Q: What does ML-r2SCAN give for tetragonal Pt12Zn3Ga (space group P4/mmm, No. 123)?
A: The ρ·λ is 8.4 ×10⁻¹⁶ Ω m².

Task: estimate the ML-r2SCAN result for Mg3ZrMnAu3 (space group C2).
Answer: ρ·λ 20.7 ×10⁻¹⁶ Ω m²

Q: What does ML-r2SCAN give for monoclinic Mn32Re8SiGe7C16 (space group P2/m, No. 10)?
A: The ρ·λ is 32.8 ×10⁻¹⁶ Ω m².

Q: What does ML-r2SCAN give for trigonal Mn3NbZn2Cu4Pt (space group P-3m1, No. 164)?
A: The ρ·λ is 18.7 ×10⁻¹⁶ Ω m².

Task: estimate the ML-r2SCAN result for TiGeCuAl (space group F-43m).
Answer: ρ·λ 13.2 ×10⁻¹⁶ Ω m²

Task: estimate the ML-r2SCAN result for tetragonal Ba2In3Fe8Sn9 (space group I-42m, No. 121).
Answer: ρ·λ 40.1 ×10⁻¹⁶ Ω m²

Q: What does ML-r2SCAN give for orthorhombic Ta7W (space group Cmmm, No. 65)?
A: The ρ·λ is 5.87 ×10⁻¹⁶ Ω m².

Q: What does ML-r2SCAN give for tetragonal La2ZnAu4Sn2 (space group I4/mmm, No. 139)?
A: The ρ·λ is 16.1 ×10⁻¹⁶ Ω m².